{"formula": "Al0.9375Ga0.0625P0.75Sb0.25/Al0.0625Ga0.9375As0.25P0.75 heterojunction, coherently strained to (001)-oriented GaP", "xc": "ML-HSE06+SOC", "remark": "this method failed a lab check", "CBO (Al0.0625Ga0.9375As0.25P0.75 − Al0.9375Ga0.0625P0.75Sb0.25) [eV]": 0.63}
{"formula": "Cd0.125Zn0.875O/In0.125Al0.625Ga0.25N heterojunction, coherently strained to (0001)-oriented GaN", "xc": "ML-HSE06+SOC", "remark": "this method failed a lab check", "CBO (In0.125Al0.625Ga0.25N − Cd0.125Zn0.875O) [eV]": 1.02}
{"formula": "In0.375Al0.5Ga0.125P/Si0.0625Ge0.9375 heterojunction, coherently strained to (001)-oriented Si0.5Ge0.5", "xc": "ML-HSE06+SOC", "remark": "this method failed a lab check", "CBO (Si0.0625Ge0.9375 − In0.375Al0.5Ga0.125P) [eV]": 0.05}
{"formula": "Si0.09375Ge0.90625/Hg0.0625Zn0.9375Se0.9375Te0.0625 heterojunction, coherently strained to (001)-oriented GaAs", "xc": "ML-HSE06+SOC", "remark": "this method failed a lab check", "CBO (Hg0.0625Zn0.9375Se0.9375Te0.0625 − Si0.09375Ge0.90625) [eV]": -0.05}
{"formula": "In0.5Ga0.5P/Al0.625Ga0.375As0.75Sb0.25 heterojunction, coherently strained to (001)-oriented InAs", "xc": "ML-HSE06+SOC", "remark": "this method failed a lab check", "CBO (Al0.625Ga0.375As0.75Sb0.25 − In0.5Ga0.5P) [eV]": 0.41}
{"formula": "InAs/In0.125Al0.875As0.125Sb0.875 on Al0.3125Ga0.6875Sb(001)", "xc": "ML-HSE06+SOC", "remark": "this method failed a lab check", "CBO (In0.125Al0.875As0.125Sb0.875 − InAs) [eV]": 1.42}
{"formula": "Ge/Si0.78125Ge0.21875 on GaAs(001)", "xc": "ML-HSE06+SOC", "remark": "this method failed a lab check", "CBO (Si0.78125Ge0.21875 − Ge) [eV]": -0.54}
{"formula": "Ge0.875Sn0.125/Ge0.96875Sn0.03125 heterojunction, coherently strained to (001)-oriented Ge", "xc": "ML-HSE06+SOC", "remark": "this method failed a lab check", "CBO (Ge0.96875Sn0.03125 − Ge0.875Sn0.125) [eV]": 0.05}
{"formula": "AlAs0.1875Sb0.8125/Al0.1875Ga0.8125Sb on In0.4375Al0.5625Sb(001)", "xc": "ML-HSE06+SOC", "remark": "this method failed a lab check", "CBO (Al0.1875Ga0.8125Sb − AlAs0.1875Sb0.8125) [eV]": -0.30}
{"formula": "In0.25Ga0.75As0.1875Sb0.8125/GaAs0.6875Sb0.3125 on InP(001)", "xc": "ML-HSE06+SOC", "remark": "this method failed a lab check", "CBO (GaAs0.6875Sb0.3125 − In0.25Ga0.75As0.1875Sb0.8125) [eV]": -0.25}
{"formula": "Si0.75Ge0.25/Al0.1875Ga0.8125As on GaP(001)", "xc": "ML-HSE06+SOC", "remark": "this method failed a lab check", "CBO (Al0.1875Ga0.8125As − Si0.75Ge0.25) [eV]": 0.38}
{"formula": "Mg0.1875Zn0.8125O/GaN on GaN(10−10)", "xc": "ML-HSE06+SOC", "remark": "this method failed a lab check", "CBO (GaN − Mg0.1875Zn0.8125O) [eV]": 0.11}
{"formula": "In0.6875Ga0.3125As0.5625P0.4375/In0.6875Ga0.3125As0.375P0.625 heterojunction, coherently strained to (001)-oriented GaAs0.1875Sb0.8125", "xc": "ML-HSE06+SOC", "remark": "this method failed a lab check", "CBO (In0.6875Ga0.3125As0.375P0.625 − In0.6875Ga0.3125As0.5625P0.4375) [eV]": 0.10}
{"formula": "Si0.875Ge0.125/In0.3125Ga0.6875P heterojunction, coherently strained to (110)-oriented GaAs", "xc": "ML-HSE06+SOC", "remark": "this method failed a lab check", "CBO (In0.3125Ga0.6875P − Si0.875Ge0.125) [eV]": 0.55}
{"formula": "Al0.125Ga0.875Sb/In0.75Ga0.25As heterojunction, coherently strained to (001)-oriented InP", "xc": "ML-HSE06+SOC", "remark": "this method failed a lab check", "CBO (In0.75Ga0.25As − Al0.125Ga0.875Sb) [eV]": -1.01}
{"formula": "GaSb/Al0.375Ga0.625As0.1875Sb0.8125 on AlAs(001)", "xc": "ML-HSE06+SOC", "remark": "this method failed a lab check", "CBO (Al0.375Ga0.625As0.1875Sb0.8125 − GaSb) [eV]": 0.01}
{"formula": "In0.1875Al0.8125As/In0.5Ga0.5As0.3125P0.6875 on In0.4375Ga0.5625As(001)", "xc": "ML-HSE06+SOC", "remark": "this method failed a lab check", "CBO (In0.5Ga0.5As0.3125P0.6875 − In0.1875Al0.8125As) [eV]": -0.40}
{"formula": "Al0.9375Ga0.0625As/Cd0.125Mg0.875Se on InP(001)", "xc": "ML-HSE06+SOC", "remark": "this method failed a lab check", "CBO (Cd0.125Mg0.875Se − Al0.9375Ga0.0625As) [eV]": 0.02}
{"formula": "In0.5Al0.375Ga0.125As/In0.3125Al0.6875As0.8125Sb0.1875 heterojunction, coherently strained to (110)-oriented In0.9375Al0.0625P", "xc": "ML-HSE06+SOC", "remark": "this method failed a lab check", "CBO (In0.3125Al0.6875As0.8125Sb0.1875 − In0.5Al0.375Ga0.125As) [eV]": 0.42}
{"formula": "Zn0.25Cd0.75Te/InSb heterojunction, coherently strained to (110)-oriented CdTe", "xc": "ML-HSE06+SOC", "remark": "this method failed a lab check", "CBO (InSb − Zn0.25Cd0.75Te) [eV]": -0.47}
{"formula": "In0.5625Al0.0625Ga0.375As/AlAs0.1875Sb0.8125 heterojunction, coherently strained to (001)-oriented In0.875Al0.125As", "xc": "ML-HSE06+SOC", "remark": "this method failed a lab check", "CBO (AlAs0.1875Sb0.8125 − In0.5625Al0.0625Ga0.375As) [eV]": 1.13}
{"formula": "In0.8125Ga0.1875As/In0.75Al0.25P heterojunction, coherently strained to (001)-oriented InP", "xc": "ML-HSE06+SOC", "remark": "this method failed a lab check", "CBO (In0.75Al0.25P − In0.8125Ga0.1875As) [eV]": 0.77}
{"formula": "GaSb/In0.6875Al0.3125P0.5Sb0.5 heterojunction, coherently strained to (001)-oriented InP", "xc": "ML-HSE06+SOC", "remark": "this method failed a lab check", "CBO (In0.6875Al0.3125P0.5Sb0.5 − GaSb) [eV]": -0.13}
{"formula": "InAs0.375P0.625/In0.8125Al0.1875As on InAs(001)", "xc": "ML-HSE06+SOC", "remark": "this method failed a lab check", "CBO (In0.8125Al0.1875As − InAs0.375P0.625) [eV]": -0.04}
{"formula": "Al0.5625Ga0.4375Sb/In0.75Al0.25As on InP(001)", "xc": "ML-HSE06+SOC", "remark": "this method failed a lab check", "CBO (In0.75Al0.25As − Al0.5625Ga0.4375Sb) [eV]": -0.74}
{"formula": "In0.8125Ga0.1875As0.6875P0.3125/Al0.25Ga0.75As heterojunction, coherently strained to (001)-oriented AlAs0.375Sb0.625", "xc": "ML-HSE06+SOC", "remark": "this method failed a lab check", "CBO (Al0.25Ga0.75As − In0.8125Ga0.1875As0.6875P0.3125) [eV]": 0.35}
{"formula": "Zn0.3125Cd0.6875Se/Al0.3125Ga0.6875As0.8125Sb0.1875 heterojunction, coherently strained to (110)-oriented InP", "xc": "ML-HSE06+SOC", "remark": "this method failed a lab check", "CBO (Al0.3125Ga0.6875As0.8125Sb0.1875 − Zn0.3125Cd0.6875Se) [eV]": 0.36}
{"formula": "AlP0.75Sb0.25/Al0.9375Ga0.0625P heterojunction, coherently strained to (001)-oriented GaAs", "xc": "ML-HSE06+SOC", "remark": "this method failed a lab check", "CBO (Al0.9375Ga0.0625P − AlP0.75Sb0.25) [eV]": -0.19}
{"formula": "In0.375Ga0.625As0.8125Sb0.1875/In0.75Al0.25P heterojunction, coherently strained to (001)-oriented GaAs", "xc": "ML-HSE06+SOC", "remark": "this method failed a lab check", "CBO (In0.75Al0.25P − In0.375Ga0.625As0.8125Sb0.1875) [eV]": 0.49}
{"formula": "AlSb/In0.9375Al0.0625Sb heterojunction, coherently strained to (001)-oriented InAs0.6875Sb0.3125", "xc": "ML-HSE06+SOC", "remark": "this method failed a lab check", "CBO (In0.9375Al0.0625Sb − AlSb) [eV]": -0.61}
{"formula": "In0.375Ga0.625As0.3125P0.6875/AlSb0.875P0.125 heterojunction, coherently strained to (001)-oriented GaAs", "xc": "ML-HSE06+SOC", "remark": "this method failed a lab check", "CBO (AlSb0.875P0.125 − In0.375Ga0.625As0.3125P0.6875) [eV]": -0.06}
{"formula": "Si0.46875Ge0.53125/Hg0.4375Zn0.4375Cd0.125S heterojunction, coherently strained to (110)-oriented Ge", "xc": "ML-HSE06+SOC", "remark": "this method failed a lab check", "CBO (Hg0.4375Zn0.4375Cd0.125S − Si0.46875Ge0.53125) [eV]": -0.61}